Machine-learning estimates, not calculations

Task: estimate the ML-predicted HSE06 result for a complex of an oxygen atom occupying an arsenic site and titanium in place of one gallium atom in zinc-blende GaAs (F-43m).
Answer: binding energy of the pair in charge state 0 0.94 eV